GaVWO6 (space group No. 163) was studied in ML-r2SCAN+U, where its modulus of rigidity equals 97 GPa.
Within ML-DFT-PBEsol, Rh2Ir (space group No. 194) is found to have a modulus of rigidity of 167 GPa.